Rough figures, taken from calculations and perturbed at random

Crystal	Space group	Case	Theory	Remark	Result
HfO2	P21/c	La migration by the interstitial mechanism, monoclinic, charge +3	approximate HSE06 hybrid DFT	In r2SCAN a form with the displaced host atom further from the guest, or the host further rearranged, lies up to 0.1 eV below the lowest compact form	migration barrier height along [1 1 0] 2.57 eV
monoclinic ZrO2	P21/c	vacancy of O next to a vacancy of O	approximate HSE06 hybrid DFT	-	pairing energy for V_O[0] + V_O[+1] → (V_O-V_O)[+1] (isolated defects minus complex) -0.01 eV
4H-silicon carbide	P6₃mc	aluminum–oxygen complex (Al_Si–Oᵢ)	approximate HSE06 hybrid DFT	-	pairing energy for Al_Si[-1] + Oᵢ[-2] → (Al_Si-Oᵢ)[-3] (isolated defects minus complex) -0.28 eV
Si (silicon)	-	germanium–copper complex (Ge_Si–Cuᵢ)	approximate HSE06 hybrid DFT	-	pairing energy for Ge_Si[0] + Cuᵢ[+1] → (Ge_Si-Cuᵢ)[+1] (isolated defects minus complex) -0.44 eV
α-quartz silica	-	germanium–nitrogen complex (Ge_Si–N_O)	approximate HSE06 hybrid DFT	-	pairing energy for n-type limit, EF = Ec (isolated defects minus complex) -0.53 eV
hexagonal lanthanum oxide	P3̄m1	germanium–hafnium complex (Ge_La–Hf_La)	approximate HSE06 hybrid DFT	the host may rearrange around Ge_La–Hf_La(0)	(+2/0) charge transition level above the VBM 3.2 eV